Surrogate-model predictions

With ML-DFT-HSE06, we obtain for Sb on Ge's site next to interstitial C in diamond-cubic Ge (Fd-3m) (remark: shallow levels aren't counted) an E(0/−) - E_VBM of 0.67 eV. With estimated DFT-HSE06, we obtain for a pair made of a W-on-In substitution and the vanadium interstitial in bixbyite In2O3 a pairing energy (E_F at midgap, energy released on pairing) of -2.61 eV. With surrogate DFT-HSE06, we obtain for a Hf(Ga)-N(As) pair in ZB AsGa (remark: shallow levels aren't counted) an E(+/0) - E_VBM of 1.19 eV. With ML-estimated DFT-HSE06, we obtain for a Nb(Al)-Si(N) pair in wurtzite AlN (remark: shallow levels aren't counted) an E(2+/+) - E_VBM of 1.18 eV. With ML-predicted DFT-HSE06, we obtain for a pair made of a native O interstitial and the vanadium interstitial in ferroelectric orthorhombic HfO2 a pairing energy (O(i) (q = -2) + vanadium(i) (q = +3) → (O(i)–vanadium(i)) (q = +1), energy released on pairing) of 1.75 eV. Calculations on Ga migration by the vacancy mechanism in La2O3 (P-3m1) (hexagonal, on O's site, paired with a vacancy of O, charge -1) with ML-predicted DFT-r2SCAN yield a migration barrier of 2.64 eV. Calculations on a Cu(i)-Na(i) pair in quartz (O2Si) (#154) with ML-DFT-HSE06 yield a pairing energy (E_F at the VBM, energy released on pairing) of -1.44 eV. With surrogate DFT-HSE06, we obtain for a Ga(Hf)-Li(i) pair in HfO4Zr (#7) (an ordered alloy) (remark: shallow levels aren't counted) an E(+/0) - E_VBM of 0.61 eV. Calculations on an Y(Si)-O(i) pair in Si-I with ML-estimated DFT-HSE06 yield a pairing energy (Y(Si) (q = 0) + O(i) (q = 0) → (Y(Si)–O(i)) (q = 0), energy released on pairing) of 0.68 eV. Calculations on diffusion of the As(C)-V(C) complex in 3C-CSi (q=-1) with ML-estimated DFT-HSE06 yield a migration barrier of 4.42 eV. With ML-DFT-HSE06, we obtain for a Ni(Al)-Sn(Al) pair in corundum (Al2O3) (remark: shallow levels aren't counted) an E(0/−) - E_VBM of 6.09 eV. With estimated DFT-HSE06, we obtain for diffusion of the Mo(Zr)-V(Zr) complex in monoclinic O2Zr (q=-2) a migration barrier of 3.25 eV. With ML-predicted DFT-HSE06, we obtain for As on In's site next to Y on In's site in zinc-blende InP (F-43m) (remark: shallow levels aren't counted) an E_CBM - E(2+/+) of 0.77 eV. With ML-estimated DFT-r2SCAN, we obtain for diffusion of interstitial Si in zinc-blende GaP (q=+1) a migration barrier of 0.93 eV. Calculations on a Sn(C)-O(i) pair in cubic diamond (C) with ML-DFT-HSE06 yield a pairing energy (E_F at the VBM, energy released on pairing) of 1.04 eV. With surrogate DFT-HSE06, we obtain for F on O's site next to Ta on Ga's site in β-Ga2O3 (C2/m) (remark: shallow levels aren't counted) an E(2+/+) - E_VBM of 3.27 eV.